Machine-learning estimates for possibly hypothetical materials

compound & symmetry & case & method & remark & result \\
\hline
ordered Hg$_{0.75}$Cd$_{0.25}$Se & Pmn2$_1$ & Au in an interstitial position & an ML model of the study of a defect (r2SCAN, against HSE06's band edges) & further charges may be stable & mid-gap defect formation energy in the most favourable chemical-potential limit 0.29 eV \\
Bi$_2$GeS$_5$ & Cmc2$_1$ & S vacancy & ML-r2SCAN+rVV10 with HSE06 band edges & further charges may be stable & (-/0) defect level above the top of the valence band 1.61 eV \\
Sc$_5$Bi$_4$Se & I4/m & - & ML-r2SCAN+rVV10 & - & formation energy -1.05 eV/atom \\
GaIr & P4/mmm & Ir and Ga on each other's sites, charge: 0 & ML-r2SCAN & - & E$_f$ (close antisite pair) 2.24 eV \\
SnNbO$_3$F & Pmmm & - & ML-r2SCAN & - & static k value 79 \\
Sc$_3$Si$_5$ on InGaAs$_2$ (110) & - & - & ML-r2SCAN & - & interfacial energy per unit area (γ$_{int}$) 0.17 J/m² \\
amorphous silicon aluminum lanthanum oxynitride (Si$_{0.67}$Al$_{0.22}$La$_{0.11}$O$_{1.404}$N$_{0.288}$) & - & - & ML-HSE06 & a learned potential made the glass & predicted E$_g$ including tail states 4.72 eV \\
Be$_5$TiO$_5$(11$\bar{2}$) slab & Cm & - & ML-r2SCAN & - & E$_{surf}$ 1.27 J/m² \\
monolayer SnS2 on In(001) & - & - & ML-r2SCAN+rVV10 with HSE06 band edges & this method failed a lab check & Schottky barrier to the conduction band 0.20 eV \\
tetragonal LiOH (001)/monoclinic Ta$_2$O$_5$ (100) & - & - & ML-r2SCAN+rVV10 with HSE06 band edges & - & band offset VBM(film) − VBM(substrate) 0.72 eV \\
a-Al$_{0.56}$Si$_{0.27}$Ti$_{0.17}$O$_{1.72}$ & - & - & ML-r2SCAN with HSE06's shift & a learned potential made the glass; this method failed a lab check & predicted Tauc optical gap 4.43 eV \\
a-Ga$_{0.8}$Zr$_{0.2}$O$_{1.16}$N$_{0.29}$ on a SiGe$_3$ substrate & - & - & ML-r2SCAN with hybrid band edges & a learned potential made the glass; this method failed a lab check & band offset CBM(insulator) − CBM(semiconductor) 0.49 eV \\
a-As$_{0.41}$Ge$_{0.25}$Te$_{0.22}$Se$_{0.12}$ & - & - & an ML model of a learned potential & - & density ρ 4.86 g/cc \\
Pt$_2$PdGa$_3$ & P3m1 & - & ML-r2SCAN & - & shear modulus 42.1 GPa \\
Fe3Si on Si(111), with segregated Er & - & - & ML-r2SCAN with HSE06 band edges & this method failed a lab check; 4f levels left out & Schottky barrier to the conduction band 0.23 eV \\
amorphous SiO$_2$/HfO$_2$ stack with an oxide layer whose cations are 50% tin and 50% strontium & - & - & ML-r2SCAN & a learned potential made the glass; this method failed a lab check; the HfO2 is largely crystalline & shift in threshold voltage -0.634 V \\
Ba2Er2Ag4MoS10 & C2/m & - & ML-r2SCAN+rVV10 & - & isotopically pure average lattice thermal conductivity at 300 K (r2SCAN, BTE) 0.79 W/m-K \\
Sb$_3$CrO$_6$ & R3 & evaluated at temperature T = 300 K & ML-r2SCAN & - & phonon thermal conductivity of the isotopically pure crystal 5.1 W/m-K \\
monolayer PbI2 on Zr(0001) & - & - & ML-r2SCAN+rVV10 with HSE06 band edges & this method failed a lab check & Schottky barrier to the conduction band 1.22 eV \\
In$_x$Ga$_{1-x}$P (x = 0.0625)/In$_x$Al$_{1-x}$As (x = 0.25) heterojunction on GaAs(001) & - & - & ML-HSE06 with spin–orbit coupling & this method failed a lab check & band offset VBM(first layer) − VBM(second layer) 0.01 eV \\
magnesium silicon nitride & Pna2$_1$ & C-on-N substitution & ML-HSE06 & further charges may be stable & (-/0) defect level above the top of the valence band 2.01 eV \\
β-(Al$_x$Ga$_{1-x}$)$_2$O$_3$ (x = 0.625)/β-(In$_x$Ga$_{1-x}$)$_2$O$_3$ (x = 0.125) heterojunction on β-Al$_{0.5}$Ga$_{1.5}$O$_3$($\bar{2}$01) & - & - & an ML model of a dielectric-dependent hybrid with spin–orbit coupling & this method failed a lab check & band offset VBM(first layer) − VBM(second layer) -0.45 eV \\
Sc8Zr3S13 & P-1 & (001) surface & ML-r2SCAN+rVV10 & - & E$_{surf}$ 0.78 J/m² \\
Ti$_3$Mn$_5$V$_2$Zn$_5$ & Cmmm & - & ML-r2SCAN & - & predicted band gap 0.00 eV \\
Tl$_2$EuO$_4$ & Fd$\bar{3}$m & - & ML-HSE06 & - & formation energy -1.39 eV/atom \\
a-S$_{0.49}$Si$_{0.17}$As$_{0.16}$Sb$_{0.09}$Se$_{0.09}$ & - & - & ML-r2SCAN+D3 & a learned potential made the glass & predicted bandgap without tail states 2.20 eV \\
a-La$_{0.52}$Si$_{0.48}$O$_{1.74}$ & - & - & ML-HSE06 & a learned potential made the glass & predicted E$_g$ including tail states 5.68 eV \\
Ac$_2$W$_3$O$_{12}$ & Pbcn & F-on-O substitution & ML-HSE06 & further charges may be stable & (0/+) defect level above the top of the valence band 4.35 eV \\
Pt$_2$Ti$_5$Sb$_4$(01$\bar{1}$3) slab & P$\bar{3}$m1 & - & ML-LDA & - & E$_{surf}$ 1.17 J/m² \\
copper tungsten sulfide & P$\bar{4}$2m & - & ML-r2SCAN+rVV10 & - & formation energy -0.49 eV/atom \\
MgAl$_8$Pb$_2$ & I4/mmm & - & ML-PBEsol & - & K$_0$ 60 GPa \\
Co alloyed with Mg (T = 450 K) & - & - & ML-r2SCAN & - & grain boundary segregation free energy -0.55 eV \\